README: all listed values are machine-learned estimates of what the stated method would give and should not be cited as calculations or measurements. Some random noise has been added.

Estimated binding energy of the complex (positive = bound) for neutral pair from neutral constituents for a complex of Cd incorporated on the Sn sublattice and a N interstitial (Cd_Sn–N_i) in rutile SnO2 (P42/mnm) (ML-estimated HSE06): 2.82 eV.
Evaluating the E_bind (neutral defects, isolated defects minus complex) for a defect pair of an Ag atom occupying a W lattice site and a vanadium atom occupying a W lattice site in 2H-WSe2 with ML-estimated HSE06 gives 0.7 eV.
System: the RuAl(110)/Mo2C(111) (ζ-Fe2N structure) interface with hydrogen at a dose of 4.8e14 cm^-2 (remark: not checked against measurements); functional: ML-estimated r²SCAN; separation energy per unit area (after relaxation, impurity kept on the side that minimizes the energy): 2.4 J m⁻².
Question: For Mg on Zn's site next to interstitial Fe in wurtzite ZnO (P63mc), what is the binding energy of the complex (neutral defects, positive means attraction) in ML-estimated HSE06? Answer: 0.9 eV.
Next is the Bi-Hf pair (Bi_O–Hf_i) in hexagonal lanthanum(III) oxide (P-3m1, no. 164), where ML-estimated HSE06 puts the binding energy Eb (neutral defects, positive means attraction) at 3.1 eV.
ML-estimated r²SCAN predicts the segregation energy (dopant energy at the best interface site minus that inside the semiconductor) for an extra oxygen atom between lattice sites sitting between the PdGa5 (relaxed from COD 1522867) film and the Si(001) surface (remark: an idealized interface) to be -0.6 eV.
Within the ML-estimated r²SCAN approximation, the segregation energy (final minus initial energy as the dopant leaves the semiconductor interior for the best interface site) for an interface between a-Ga0.7La0.3O1.5 and Si(001) containing one chromium atom in an interstitial position (remark: an idealized interface; a learned potential made the glass) takes the value about 0.04 eV.
What does ML-estimated HSE06 give for the binding energy (positive if they attract) (between neutral defects) of Cu on Si's site next to Sb on Si's site in diamond cubic Si (Fd-3m)? 1.64 eV.
